Estimates, from a fitted model

For each compound: ML-estimated band gap [electron-volts]; ML-estimated thermal conductivity k [W/(m K)]
manganese(II) tellurite is 3.51 1.68
Ag9Bi13Se24 is 0.30 0.55
In1.9Fe0.1O3 is 3.13 7.5
Tl4Cd0.25Cu0.75I6 is 2.30 0.274
GeNiO3 is 3.77 9.7
Er(CuS)3 is 1.65 1.25
cubic Mg(YS2)2 [Fd-3m] is 3.31 3.52
orthorhombic Na2Co3S4 [Fmmm] is 1.00 2.62
Cs2NaInBr6 is 3.53 0.57
In2SiTe3 is 0.71 0.67
CsNa0.15K1.85Sb is 1.06 0.473
Li0.3Cu1.7ZnSnS4 is 1.51 2.78
CsLaSnS4 is 2.95 0.81
Ba2Ca4B3H21Os2 is 2.79 1.94
Cs4Cu3Bi9O17 is 1.86 0.93
AgBi2I6.93Br0.07 is 1.69 0.285